Surrogate-model predictions

We ran ML-estimated HSE06 on a complex of interstitial Be and interstitial H in rutile GeO2 (remark: shallow levels aren't counted) and found that its transition level above valence band (+3/+1) is 3.33 eV.
We ran surrogate HSE06 on the nearest-neighbour pair of O substituting for N and an extra Cr atom between lattice sites in wurtzite GaN (remark: shallow levels aren't counted) and found that its energy of the +2/+1 transition above the valence band top is 1.93 eV.
We ran ML-predicted HSE06 on a nearest-neighbor pair of an O interstitial and an extra, interstitial K atom in α-quartz SiO2 (remark: shallow levels aren't counted) and found that its ε(0/-1) above the valence band maximum is 3.25 eV.
We ran ML-predicted HSE06 on N on O's site next to interstitial Fe in polar orthorhombic HfO2 (remark: shallow levels aren't counted) and found that its E(-1/-3) − E_VBM is 5.58 eV.
We ran ML-estimated HSE06 on a single O interstitial with the Ag_Ga substitutional defect as its nearest neighbour in β-Ga2O3 in C2/m (remark: shallow levels aren't counted) and found that its -1/-2 level, VBM-referenced is 2.51 eV.
When Al at a Si site paired with substitutional O on the N sublattice in β-Si3N4 is calculated with ML-predicted HSE06 (remark: shallow levels aren't counted), the thermodynamic charge transition level (0/-2) from the valence band is 4.79 eV.
We ran ML-HSE06 on a C atom occupying a N site next to Fe on the B site in h-BN in P63/mmc (remark: shallow levels aren't counted) and found that its thermodynamic charge transition level (-1/-2) from the valence band is 4.98 eV.
When a missing fluorine atom next to a potassium interstitial in α-CaF2 is calculated with ML-HSE06 (remark: shallow levels aren't counted), the transition level above valence band (+1/0) is 7.55 eV.
When a N_O substitution next to a Mn atom at an interstitial site in fluorite CeO2 is calculated with ML-estimated HSE06 (remark: shallow levels aren't counted), the 0/-1 ionization level above the VBM is 3.25 eV.
We ran surrogate HSE06 on a Be_i interstitial beside Ge substituting for In in In0.5Ga0.5As, with In and Ga in alternate (001) planes (the real alloy is mostly random) (remark: shallow levels aren't counted) and found that its +3/+1 ionization level above the VBM is 0.32 eV.
We ran ML-estimated HSE06 on a nearest-neighbor pair of tin on the carbon site and a Cl_C substitution in cubic diamond (C) (remark: shallow levels aren't counted) and found that its transition level above valence band (+3/+2) is 0.74 eV.
We ran ML-HSE06 on O on N's site next to Zr on Al's site in w-AlN (remark: shallow levels aren't counted) and found that its thermodynamic charge transition level (+2/+1) from the valence band is 3.62 eV.